Estimates, from a fitted model

Columns: ML-estimated volume modulus [GPa]; ML-estimated linear thermal expansivity [×10⁻⁶ K⁻¹]; ML-estimated melting point [kelvins]; ML-estimated volume per atom [Å³/atom]; ML-estimated Debye temperature [K]
ordered Al0.5In0.5 is 54 25.9 584 21.5 199
Li2Er intermetallic is 22.6 29.5 706 24.7 195
tin gallium sulfide Sn0.776Ga0.194S2 is 33.1 11.0 992 23.4 237
PbSiTeO6 is 117 7.4 1415 13.10 393
Al0.14Ga0.86PO4 is 40.1 11.8 1189 12.77 418
thallium cadmium manganese oxide Tl1.85Cd0.15Mn2O7 is 201 8.3 1423 11.20 377
As2InO4 is 39.0 17.1 931 15.46 259
manganese niobium sulfide MnNbS2 is 96 11.7 1668 16.40 353
lanthanum iron gallium oxide LaFe0.8Ga0.2O3 is 171 10.1 1919 12.17 457
Ca2HfO4 is 129 10.2 2586 13.21 491
scandium cobalt nitride Sc12CoN12 is 210 8.9 2669 11.25 796
ScPdPt2 intermetallic is 194 10.8 2101 15.54 306
Ce0.95Au0.05S2 is 78 12.7 1851 22.9 292
CFeO2 is 77 11.6 1141 11.84 427
FeTe0.828O0.092 is 34.4 17.8 1166 20.6 190
LaSn2Pd5 intermetallic is 118 14.2 1526 18.64 225
Nb2S2(Se2S5)(SeS3)2 is 15.2 21.5 650 24.3 197
Ga4SiC4 is 155 8.3 1454 12.40 585
chromium titanium aluminum carbide CrTiAlC is 158 9.4 2019 12.33 670
Li2BClO6 is 37.8 30.6 656 10.45 475
nickel tin bromide Ni2SnBr6 is 19.2 22.3 766 27.4 145
Ba0.2Sr1.8FeCoO5.89 is 133 11.9 1574 11.83 448
Ge3Ir3Nb2O16Ti is 166 4.5 1478 11.70 428
barium yttrium oxide Ba2YO4 is 95 12.4 1908 17.97 338
MnO6Si2Sr is 93 10.5 1517 12.26 505
sodium terbium phosphide Na3TbP2 is 41.3 22.3 1332 22.1 345
Co2Ni3 is 188 13.3 1657 10.92 461
YRh3 intermetallic is 164 10.5 1868 16.57 297
AsCrCsF7 is 20.6 25.0 766 16.69 228
Al7C3 is 140 8.9 1866 12.52 748
PrFeGe is 78 12.2 1561 20.2 274
TmVS4 is 58 10.2 1453 21.4 263